These calculated values have been blurred a little, so none is exact.

Note that the approximate r2SCAN+rVV10 with HSE06 band edges conduction offset (film less substrate) for the Pnma LaYO₃(001)/F4̄3m AlSb(110) interface is about 1.9 eV.
For Cl_i at the Ge/Si(110) heterointerface (1.59×10¹⁴/cm²) (remark: another sort of site lies lower), the segregation energy (from the interior of Si) expected from approximate r²SCAN is about -0.20 eV.
Checked the approximate r2SCAN (VASP, relaxed) shift of the electron barrier for the aluminum dopant replacing germanium at site 3 of atomic plane 5 (coordinated by 1 Ge and 3 Si) at the interface between Si₀.₅Ge₀.₅ and amorphous Ti₀.₃₃(Si,Ge)0.67, sample 4 and got about 0.95 eV.
The approximate r²SCAN prediction for the partition energy (inside Ge less inside Si) of Na as an interstitial at the interface of Ge on Si(111) (1.95×10¹⁴ per cm²) is about -0.14 eV.
The approximate r²SCAN number for the transition level above valence band (0/-2) of a lanthanum-for-zirconium substitution neighboring a hydrogen interstitial in zircon-type ZrSiO₄ is about 4.41 eV.
Based on approximate r2SCAN (Ansatz, on VASP's structure, k points: 4), the shift of the electron barrier for boron replacing silicon at site 1 (surrounded by 1 Ge and 3 Si) in atomic layer 2 of sample 13 of an amorphous Ti₀.₅₀(Si,Ge)0.50 contact on Si₀.₅Ge₀.₅ is estimated at 0.17 eV.
The approximate HSE number for the binding energy (positive if they attract) (between neutral defects) of C on Ge's site next to interstitial F in diamond-cubic Ge (Fd-3m) is about 0.1 eV.
At the approximate r²SCAN level, the partition energy (inside Al0.5Ga0.5As less inside GaAs) for Si_Al or Si_Ga at the Al₀.₅Ga₀.₅As/GaAs(001) interface (1.56×10¹⁴/cm²) is about -0.1 eV.
The value we adopt for the approximate r²SCAN migration barrier (in all three dimensions) of interstitial argon (Arᵢ) diffusion in In₂O₃ (Ia3̄, #206, bixbyite, net charge 0) is about 2.07 eV.
In this work, the conduction offset (film less substrate) for the Fm3̄m Cs₂ZrCl₆(100)/I4̄2m Zr₃GeO₈(001) interface at the approximate r2SCAN+rVV10 with HSE06 band edges level is about 0.12 eV.
Approximate r2SCAN+rVV10 with HSE06 band edges puts the electron barrier from the lower sheet into the upper for YOI on In2Se3-tet at about 1.5 eV.
In this work, the segregation energy (from the interior of Ge) for substitutional Se on the Ge site at the GaAs/Ge(110) interface (1.46×10¹⁴/cm²) at the approximate HSE level is -0.43 eV.
Checked the approximate HSE transition level above valence band (+1/0) for a lanthanum-for-hafnium substitution in HfSiO₄ (I4₁/amd, #141) and got 0.5 eV.
With exchange and correlation described by approximate HSE, the transition level below conduction band (+2/+1) for As on N's site next to Fe on Ga's site in wurtzite GaN (P63mc) is about 3.14 eV.
Our approximate r²SCAN estimate of the vacancy formation energy for diffusion of the Cr_{Pt}-V_{Pt} complex in Pt (Fm3̄m, #225, fcc) (remark: In r2SCAN the guest polarises the host, so that the supercell has 14 Bohr magnetons at the lowest form, and 8 at the saddle) is 0.69 eV.
We report the approximate r2SCAN+rVV10 with HSE06 band edges conduction offset (film less substrate) for P21/m TiS3(001) on F-43m InP(110) as 0.3 eV.
Checked the approximate HSE binding energy (positive if they attract) (between neutral defects) for a hafnium-for-zirconium substitution neighboring a tantalum-for-zirconium substitution in monoclinic ZrO₂ and got 0.35 eV.
